Machine-learning estimates, not calculations

Formula  Space group  Case  Functional  Remark  Result
sphalerite (ZnS)  -  first-neighbour pair formed by a single Ca atom replacing Zn and Si substituting for S  ML-estimated HSE06  -  binding energy (positive if they attract) (Fermi level at the valence band's top) 0.5 eV
Al2O3  R-3c  Ni migration by the vacancy mechanism, corundum, on Al's site, paired with a vacancy of Al, charge 0  ML-predicted r2SCAN  -  hopping barrier for long-range diffusion 3.08 eV
β-Si3N4  -  substitutional Mg on the Si site adjacent to a single La atom replacing Si  ML-predicted HSE06  shallow levels aren't counted  ε(+1/0) referenced to the valence band edge 0.55 eV
2H-MoS2  P63/mmc  1NN complex of interstitial F with P on the Mo sublattice  ML-HSE06  shallow levels aren't counted  E(-1/-2) − E_VBM 0.71 eV